Estimates for ideal, clean interfaces

Compound, Functional, Remark, Result
rhombohedral Ti₈C₅ (01-12) on top of orthorhombic GeS (100), surrogate r2SCAN+rVV10, this method failed a lab check: work of separation, work of separation (WoS) 1.82 J/m2
hexagonal Zr₅Al₃C (10-10) on top of tetragonal TiAl₃ (001), surrogate r2SCAN+rVV10, -, work of separation (WoS) 3.37 J/m2
cubic ZrMo₂ (100) on top of hexagonal ScB₂ (11-20), surrogate r2SCAN+rVV10, -, work of separation (WoS) 4.99 J/m2
B-terminated Ta₂B (001) covered by La (001), surrogate r2SCAN+rVV10, "this method has passed no lab check, and failed one on pairs that react", interfacial cleavage energy 2.79 J/m2
rhombohedral Sr₃V₂O₈ (01-12) on top of tetragonal ZrO₂ (001), surrogate r2SCAN+rVV10, -, work of separation (WoS) 0.98 J/m2
cubic Fe (110) on top of hexagonal Y₅Si₃ (0001), surrogate r2SCAN+rVV10, -, work of separation (WoS) 3.23 J/m2
monoclinic Co₂Al₉ (001) on top of cubic ScPtSb (100), surrogate r2SCAN+rVV10, this method failed a lab check: work of separation, work of separation (WoS) 2.55 J/m2
Pm-3m ScAl3(111) on Cmcm InVO4(010), surrogate r2SCAN+rVV10, this method failed a lab check: work of separation, work of separation (WoS) 2.11 J/m2
cubic BaO (100) on top of tetragonal InGaSb₂ (001) [zincblende (100)], surrogate r2SCAN+rVV10, -, work of separation (WoS) 0.77 J/m2
SiC (111)B (F-43m) on top of tetragonal RbAlF₄ (100), surrogate r2SCAN+rVV10, -, work of separation (WoS) 0.95 J/m2
tetragonal La₂O₂Te (102) on top of trigonal CaCd₂P₂ (0001), surrogate r2SCAN+rVV10, -, work of separation (WoS) 0.79 J/m2
Pm-3n Nb3Ge(100) on Pm-3m Pd3Sn(100), surrogate r2SCAN+rVV10, -, work of separation (WoS) 4.44 J/m2
cubic NbO (100) on top of cubic LiCl (100), surrogate r2SCAN+rVV10, this method failed a lab check: work of separation, work of separation (WoS) 0.53 J/m2
hexagonal Cr₂AlC (10-10) on top of hexagonal ZnS (10-10), surrogate r2SCAN+rVV10, this method failed a lab check: work of separation, work of separation (WoS) 1.09 J/m2
Fm-3m Pd(111) on R-3 ZnTiO3(10-14), surrogate r2SCAN+rVV10, this method failed a lab check: work of separation, work of separation (WoS) 1.29 J/m2
cubic ZrRu (100) on top of trigonal MgI₂ (0001), surrogate r2SCAN+rVV10, this method failed a lab check: work of separation, work of separation (WoS) 0.87 J/m2
OsO₂ (110) covered by Pt (111), surrogate r2SCAN+rVV10, "this method has passed no lab check, and failed one on pairs that react", interfacial cleavage energy 1.98 J/m2
P6/mmm YCu5(10-10) on Im-3m Mo(100), surrogate r2SCAN+rVV10, -, work of separation (WoS) 3.86 J/m2
cubic Co (111) on top of rhombohedral CaSnO₃ (0001), surrogate r2SCAN+rVV10, this method failed a lab check: work of separation, work of separation (WoS) 0.6 J/m2
tetragonal Ni₃P (110) on top of hexagonal TaGe₂ (0001), surrogate r2SCAN+rVV10, -, work of separation (WoS) 2.81 J/m2
tetragonal HfH₂ (112) on top of cubic Rh (110), surrogate r2SCAN+rVV10, -, work of separation (WoS) 4.15 J/m2
tetragonal PdHg (110) on top of tetragonal TaNi₂ (001), surrogate r2SCAN+rVV10, -, work of separation (WoS) 3.01 J/m2
I4/mmm Pt2Si(100) on R-3m Ca2AsI(10-14), surrogate r2SCAN+rVV10, this method failed a lab check: work of separation, work of separation (WoS) 1.33 J/m2
tetragonal ScVO₄ (100) on top of tetragonal LaOF (101), surrogate r2SCAN+rVV10, -, work of separation (WoS) 0.93 J/m2